ML estimates (not calculations)

ML-r2SCAN+rVV10 with HSE06 band edges run on D022 NbGa3(001) on Ruddlesden-Popper Ca3Ti2O7(100) (remark: this method failed a lab check) finished: electron barrier = 0.3 eV
ML-r2SCAN+rVV10 with HSE06 band edges run on fcc Au(111) on orthorhombic CaH2(100) (remark: this method failed a lab check) finished: electron barrier = 1.8 eV
ML-r2SCAN+rVV10 with HSE06 band edges run on α-Ti2Se(100) on cubic Ge(111) (remark: this method failed a lab check) finished: electron barrier = 0.6 eV
ML-r2SCAN+rVV10 with HSE06 band edges run on cubic HfN(100) on tetragonal AlGaAs2(100) [zincblende (110)] (remark: this method failed a lab check) finished: electron barrier = 1.2 eV
ML-r2SCAN+rVV10 with HSE06 band edges run on tetragonal TaP(001) on rhombohedral SrZrN2(10-14) (remark: this method failed a lab check) finished: electron barrier = -0.3 eV
ML-r2SCAN+rVV10 with HSE06 band edges run on orthorhombic BiTi8O7(010) on rhombohedral RbLuS2(0001) (remark: this method failed a lab check) finished: electron barrier = 2.9 eV
ML-r2SCAN+rVV10 with HSE06 band edges run on fcc Au(111) on orthorhombic Sr2In2O5(100) (remark: this method failed a lab check) finished: electron barrier = 1.7 eV
ML-r2SCAN+rVV10 with HSE06 band edges run on fcc Al(100) on hexagonal InGaO3(10-12), lattice match 3 (remark: this method failed a lab check) finished: electron barrier = -0.4 eV